Surrogate-model predictions

crystal & method & remark & work of interfacial separation [J m-2] \\
\hline
Im-3m Na(110) on Pnma BaI2(001) & ML-r2SCAN+rVV10 & this method failed a lab check: work of separation & 0.3 \\
orthorhombic silicon diselenide (010) grown on spinel zinc chromite (100) & ML-r2SCAN+rVV10 & - & 0.73 \\
γ-Ni(111) grown on hexagonal cadmium sulfide (0001)A & ML-r2SCAN+rVV10 & this method failed a lab check: work of separation & 1.95 \\
3C-Ag(110) grown on rhombohedral sodium yttrium sulfide (0001) & ML-r2SCAN+rVV10 & this method failed a lab check: work of separation & 0.58 \\
Fm-3m Co(100) on P63mc CdSe(10-10) & ML-r2SCAN+rVV10 & this method failed a lab check: work of separation & 1.5 \\
hexagonal chromium aluminum carbide (0001) grown on trigonal silica(10-11) & ML-r2SCAN+rVV10 & this method failed a lab check: work of separation & 2.67 \\
P213 FeSi(100) on P42/mnm FeF2(001) & ML-r2SCAN+rVV10 & - & 1.83 \\
P63/mmc Pt2B(0001) on P-6m2 WN(0001) & ML-r2SCAN+rVV10 & - & 5.28 \\
cubic LuNiSb(110) grown on B3 aluminum antimonide (110) & ML-r2SCAN+rVV10 & - & 2 \\
B2 PrCd(111) grown on orthorhombic perovskite neodymium gallate (110) & ML-r2SCAN+rVV10 & this method failed a lab check: work of separation & 1.99 \\
rhombohedral B$_{13}$C$_{2}$(0001) grown on hexagonal LaCu$_{2}$(0001) & ML-r2SCAN+rVV10 & - & 3.21 \\
Fm-3m LaS(100) on Ibam Ba2ZnAs2(010) & ML-r2SCAN+rVV10 & this method failed a lab check: work of separation & 0.58 \\
tetragonal molybdenum dioxide (100) grown on tetragonal Sr$_{4}$As$_{2}$O(001) & ML-r2SCAN+rVV10 & this method failed a lab check: work of separation & 1.12 \\
α-Co$_{2}$Si(100) grown on rhombohedral KPrO$_{2}$(10-14) & ML-r2SCAN+rVV10 & this method failed a lab check: work of separation & 1.53 \\
inverse perovskite Ti$_{3}$InN(100) grown on rhombohedral Ti$_{8}$C$_{5}$(01-12) & ML-r2SCAN+rVV10 & - & 4.74 \\
R-3m SrZrN2(10-14) on I-42d CuGaSe2(101) & ML-r2SCAN+rVV10 & - & 0.82 \\
P-3m1 PtTe2(0001) on R-3m UO2F2(0001) & ML-r2SCAN+rVV10 & this method failed a lab check: work of separation & 0.29 \\
tetragonal dimolybdenum nitride (001) grown on cubic lanthanum monotelluride (100) & ML-r2SCAN+rVV10 & - & 1.41 \\
R-3m PtCoO2(0001) on Cmcm YSi(111) & ML-r2SCAN+rVV10 & - & 5.1 \\
orthorhombic yttrium monosilicide (001) grown on trigonal zirconium ditelluride (0001) & ML-r2SCAN+rVV10 & - & 0.93 \\
cubic zirconia(110) grown on trigonal SrZn$_{2}$P$_{2}$(0001) & ML-r2SCAN+rVV10 & - & 1.24 \\
P213 CoSi(100) on P6/mmm BaAg5(10-10) & ML-r2SCAN+rVV10 & - & 1.89 \\
rutile-type ruthenium dioxide (100) grown on W5Si3-type pentavanadium trisilicide (100) & ML-r2SCAN+rVV10 & - & 5.2 \\
tetragonal SrNb$_{4}$O$_{6}$(001) grown on Pu2C3-type yttrium sesquicarbide (100) & ML-r2SCAN+rVV10 & - & 1.77 \\